Surrogate-model predictions

surrogate r²SCAN+rVV10 run on TiRe(110)/RbLaS2(10-11) interface (remark: this method failed a lab check: work of separation) finished: work of separation = 1.64 J m-2
surrogate r²SCAN+rVV10 run on Cr5B3(001)/KLaO2(10-14) interface (remark: this method failed a lab check: work of separation) finished: work of separation = 1.33 J m-2
surrogate r²SCAN+rVV10 run on Aem2 Ta3S2(010) on Cmcm ScGe(010) finished: work of separation = 1.05 J m-2
surrogate r²SCAN+rVV10 run on P4/mmm TiAlN2(001) [rock salt (100)] on R-3m MoB2(10-11) finished: work of separation = 3.19 J m-2
surrogate r²SCAN+rVV10 run on Ta(110)/Pd2Si(0001) (remark: this method has passed no lab check, and failed one on pairs that react) finished: work of separation = 4.08 J m-2
surrogate r²SCAN+rVV10 run on TaS2(0001)/NdS2(100) interface (remark: this method failed a lab check: work of separation) finished: work of separation = 0.61 J m-2
surrogate r²SCAN+rVV10 run on Sr(001)/NaF(001) (remark: this method failed a lab check: a work of adhesion's change between two substrates) finished: work of separation = 0.26 J m-2
surrogate r²SCAN+rVV10 run on YbSi2(11-21)/Pd2Si(11-21) interface finished: work of separation = 2.29 J m-2
surrogate r²SCAN+rVV10 run on TiAlN2(001) [rock salt (100)]/ScPdSb(100) interface (remark: this method failed a lab check: work of separation) finished: work of separation = 1.76 J m-2
surrogate r²SCAN+rVV10 run on Pm-3m ScPd3(110) on P63mc MoN(10-10) finished: work of separation = 3.36 J m-2
surrogate r²SCAN+rVV10 run on Ag(100)/Ta5B6(010) interface finished: work of separation = 2.84 J m-2
surrogate r²SCAN+rVV10 run on CoGa3(100)/cubic CdS(110) interface (remark: this method failed a lab check: work of separation) finished: work of separation = 1.04 J m-2
surrogate r²SCAN+rVV10 run on Ir(111) on VC(110) (rock salt structure) (remark: this method has passed no lab check, and failed one on pairs that react) finished: work of separation = 5.15 J m-2
surrogate r²SCAN+rVV10 run on P213 RhSi(100) on Fddd TiSi2(111) finished: work of separation = 2.52 J m-2
surrogate r²SCAN+rVV10 run on NbIr3(110)/ScPt3(100) interface finished: work of separation = 5.08 J m-2
surrogate r²SCAN+rVV10 run on TiSe2(0001)/Rb2Se(111) interface (remark: this method failed a lab check: work of separation) finished: work of separation = 0.31 J m-2
surrogate r²SCAN+rVV10 run on PdCu3(110)/SnO2(101) interface (remark: this method failed a lab check: work of separation) finished: work of separation = 1.89 J m-2
surrogate r²SCAN+rVV10 run on BaAg5(10-10)/Dy(10-10) interface finished: work of separation = 2.23 J m-2
surrogate r²SCAN+rVV10 run on YSe(100)/YNiSb(100) interface (remark: this method failed a lab check: work of separation) finished: work of separation = 1.12 J m-2
surrogate r²SCAN+rVV10 run on Zr5Te4(110)/YbIn(100) interface finished: work of separation = 1.36 J m-2
surrogate r²SCAN+rVV10 run on TiSi2(021) (Cmcm)/V8N(100) interface finished: work of separation = 4.58 J m-2
surrogate r²SCAN+rVV10 run on V3Sn(100)/rock-salt NbN(100) interface finished: work of separation = 3.15 J m-2
surrogate r²SCAN+rVV10 run on I4/mcm Zr2Ni(211) on Pm-3m LaSn3(110) finished: work of separation = 2.8 J m-2
surrogate r²SCAN+rVV10 run on Ba2Nb5O9(001)/Co2MnSn(100) interface finished: work of separation = 3 J m-2
surrogate r²SCAN+rVV10 run on ZnFe2O4(100)/LiF(100) interface finished: work of separation = 0.39 J m-2
surrogate r²SCAN+rVV10 run on Rh(111) on Ta2O5(110) (B-type pentoxide structure) (remark: this method failed a lab check: a work of adhesion's change between two substrates) finished: work of separation = 1.4 J m-2
surrogate r²SCAN+rVV10 run on P-6m2 GaSe(0001) on P212121 KAs(001) finished: work of separation = 0.29 J m-2
surrogate r²SCAN+rVV10 run on SmSI(0001)/MgSiAs2(100) interface finished: work of separation = 0.27 J m-2
surrogate r²SCAN+rVV10 run on V6Si5(010)/MgTe(10-10) interface (remark: this method failed a lab check: work of separation) finished: work of separation = 1.3 J m-2
surrogate r²SCAN+rVV10 run on P63/mmc Zr(0001) on I4/mmm In(110) finished: work of separation = 2.57 J m-2
surrogate r²SCAN+rVV10 run on I41/amd YSi2(001) on I4/mcm CsN3(100) (remark: this method failed a lab check: work of separation) finished: work of separation = 0.39 J m-2
surrogate r²SCAN+rVV10 run on Ba2Nb5O9(001)/HfB2(0001) interface finished: work of separation = 2.36 J m-2